We used a machine-learned model to estimate what the named method would give for every value below; these are not calculations or measurements. Some random noise has been added.

Result for the complex formed when S at an interstitial site joins the vacancy-dopant cluster C3V in Ge, ML-HSE06 level, sequential binding energy (energy with which the preformed neutral cluster holds one further neutral interstitial): 3.5 eV.
For the nearest-neighbour configuration of substitutional Cd on the Si site and one O atom in an interstitial position in SiGe, ordered as zinc blende (the real alloy is random), ML-HSE06 gives the neutral-pair binding energy as 0.6 eV.
The ML-HSE06 prediction for the pair binding energy (energy of the isolated neutral defects minus that of the neutral pair) of the first-neighbour pair formed by the Pd_Ge substitutional defect and substitutional Sr on the Si site in SiGe is about 1.85 eV.
Question: For the defect in Si (Fd-3m) made by adding one Ti atom in an interstitial position to the S4V complex, what is the interstitial trapping energy (energy before capture minus energy after, neutral charge states throughout) in ML-HSE06? Answer: 1.2 eV.
The short answer is that the ML-HSE06 pair dissociation energy (energy needed to split the neutral pair into isolated neutral defects) for Ge (Fd-3m) with the Pt-on-Ge substitution sitting right next to the Nb_i defect is 1.76 eV.
For reference, the ML-HSE06 pair stabilization energy (energy saved by combining two neutral defects into a neutral complex) for one Cl atom in an interstitial position with In occupying one Ge site as its nearest neighbour in Ge (Fd-3m) is about 1.04 eV.
In the case of a single Li interstitial held at a vacancy decorated with one Be on adjacent substitutional sites in germanium, the trapping energy (energy released when the neutral cluster binds one more neutral interstitial) from ML-HSE06 is about 1.95 eV.
In this work, the neutral-pair binding energy for the nearest-neighbour pair of a single Cu interstitial and the P-on-Ge substitution in SiGe, ordered as zinc blende (the real alloy is random) at the ML-HSE06 level is 0.37 eV.
The ML-HSE06 data give the defect-pair binding energy for one Be atom in place of a host Ge atom paired with a single C atom replacing Si at nearest-neighbour distance in SiGe, ordered as zinc blende (the real alloy is random) (remark: all defects neutral) as 0.40 eV.
Based on ML-HSE06, the cluster binding energy (isolated neutral vacancy and dopants minus the neutral cluster) for a vacancy with two Te and one C on neighbouring lattice sites in germanium is estimated at about 5.11 eV.
When a defect pair in SiGe with the Ru_Si substitutional defect next to Y at a site normally held by Ge is treated with ML-HSE06, the defect-pair binding energy (all species neutral, positive for attraction) is 2.1 eV.
At the ML-HSE06 level, the pair binding energy for one Re atom in place of a host Si atom next to the N interstitial in SiGe, ordered as zinc blende (the real alloy is random) (remark: all defects neutral) is about 1.9 eV.
Q: What is the ML-HSE06 neutral complex binding energy for a complex of interstitial F and Sn occupying one Si site at nearest-neighbour separation in SiGe (F-43m)? A: 0.48 eV.
Using ML-HSE06, we find that the neutral-state binding energy for the first-neighbour pair formed by an extra C atom between lattice sites and the F interstitial in germanium is 1.51 eV.
The ML-HSE06 prediction for the neutral-pair binding energy (positive when the pair is more stable than its separate neutral parts) of a complex of interstitial Nb and N at a site normally held by Si at nearest-neighbour separation in SiGe is about 2.3 eV.
